These calculated values have been blurred a little, so none is exact

At the approximate HSE06 level, a Li interstitial beside Zn substituting for Ga in monoclinic Ga2O3 shows a fixed-charge binding energy for Zn_Ga(+1) + Li_i(+1) → Zn_Ga–Li_i(+2) of 0.28 eV.

At the approximate r2SCAN level, Na atom at an interstitial site, q = +1 in Y3Al5O12 in Ia-3d (garnet) shows a migration energy (along [1 -1 1]) of 0.34 eV.

At the approximate HSE06 level, Bi on Si's site in diamond cubic Si in Fd-3m shows a +1/0 ionization level above the VBM of 1.24 eV.

According to approximate HSE06, the 1NN complex of the C vacancy with N occupying one C site in 3C-SiC has a thermodynamic +3/+2 level above the valence band of 1.22 eV.

According to approximate HSE06, the 1NN complex of a single Zr atom replacing Hf with one F atom in place of a host O atom in monoclinic HfO2 has a (0/-1) level measured from the valence band maximum of 5.19 eV.

At the approximate HSE06 level, a nearest-neighbor pair of a zinc atom occupying a gallium site and cadmium at a gallium site in zinc-blende GaP in F-43m shows a location of ε(0/-1) above the valence band edge of 0.26 eV.

At the approximate HSE06 level, He_int(0) in ZnTe in F-43m (zinc-blende) shows an activation energy for migration (in all three dimensions) of 0.39 eV.

At the approximate HSE06 level, a complex of Ta on the Zr sublattice and Ga substituting for Zr at nearest-neighbour separation in m-ZrO2 (remark: some electrons of Ga_Zr–Ta_Zr(-3) may be the host's own) shows a binding energy when E_F lies at the conduction band's bottom of 0.41 eV.

According to approximate r2SCAN, Zn migration by the vacancy mechanism in Al2O3 in R-3c (corundum, on Al's site, paired with a vacancy of Al, charge -4) (remark: The guest and the vacancy have formal charges of one sign, so they may repel, and be kept together only by the definition) has a rate-limiting migration barrier (along [1 2 -1]) of 2.28 eV.

According to approximate HSE06, N on O's site next to N on O's site in quartz-type GeO2 has a fixed-charge binding energy (q = -2) of -0.63 eV.

According to approximate r2SCAN, the +2 state of Ti(i) in CdTe (zinc-blende, unpaired electrons: 2) has a long-range migration barrier (in all three dimensions) of 0.65 eV.

At the approximate HSE06 level, Sc on Ti's site next to a vacancy of Sr in tetragonal SrTiO3 in I4/mcm (remark: sensitive to the host's soft mode; the perfect host can distort, which the reference lacks; the host may rearrange around Sc_Ti–v_Sr(0)) shows a ε(0/-3) measured down from the conduction band edge of 2.78 eV.

At the approximate HSE06 level, a vacancy on the B site in cubic BAs in F-43m shows a location of ε(-1/-2) above the valence band edge of 0.99 eV.

According to approximate HSE06, N at an O site beside Al substituting for Y in cubic Y2O3 in Ia-3 has a binding energy (positive if they attract) (Al_Y(0) + N_O(+2) → Al_Y–N_O(+2)) of 1.63 eV.

According to approximate HSE06, a single C atom replacing O as a nearest neighbour of C at a site normally held by O in cubic In2O3 (remark: a level of C_O–C_O may be missing) has an energy gain upon C_O(+2) + C_O(+2) → C_O–C_O(+4) of 3.17 eV.

At the approximate HSE06 level, a complex of Ca at a site normally held by Al and a single Al vacancy at nearest-neighbour separation in wurtzite AlN (remark: the host may rearrange around Ca_Al–v_Al(0); the host may rearrange around Ca_Al–v_Al(-1); Ca_Al–v_Al can rearrange into a lower defect) shows a transition level above valence band (0/-1) of 1.71 eV.

At the approximate HSE06 level, the Zn vacancy and N at a site normally held by Se side by side in zinc-blende ZnSe (remark: the host may rearrange around N_Se–v_Zn(+1); N_Se–v_Zn can rearrange into a lower defect; the host may rearrange around v_Zn(+1)) shows an association energy for N_Se(-1) + v_Zn(+1) + h⁺ → N_Se–v_Zn(+1) of 1.61 eV.

At the approximate r2SCAN level, the +3 state of In interstitial in rhombohedral LiTaO3 shows a migration energy (within the (0 0 1) plane) of 4.03 eV.

According to approximate HSE06, F substituting for O and a vacancy on the O sublattice side by side in quartz (SiO2) in P3221 has a (+1/0) level measured from the valence band maximum of 4.79 eV.

According to approximate HSE06, the 1NN complex of the H interstitial with Mg occupying one Ti site in anatase TiO2 in I41/amd (remark: the host may rearrange around Mg_Ti–H_i(+1)) has an energy lowering upon pairing, Mg_Ti(0) + H_i(+1) → Mg_Ti–H_i(+1) of -0.14 eV.

At the approximate r2SCAN level, C migration by the interstitial mechanism in InGaAs2 in P-4m2 (ordered zinc-blende, charge +2) shows an energy barrier for diffusion (excluding formation) (within the (0 0 1) plane) of 0.77 eV.

According to approximate HSE06, Si at a site normally held by B as a nearest neighbour of Si on the B sublattice in cubic BN has a +1/0 charge-state transition energy above the VBM of 4.86 eV.

At the approximate HSE06 level, Si on the As sublattice and the O-on-As substitution on neighbouring sites in cubic GaAs (remark: the host may rearrange around O_As–Si_As(-2); the host may rearrange around O_As(-1)) shows an association energy for O_As(-1) + Si_As(-1) → O_As–Si_As(-2) of -0.23 eV.

At the approximate HSE06 level, the W-on-Mo substitution next to F on the S sublattice in bulk 2H-MoS2 shows a binding energy (positive if they attract) (F_S(0) + W_Mo(0) → F_S–W_Mo(0)) of -0.13 eV.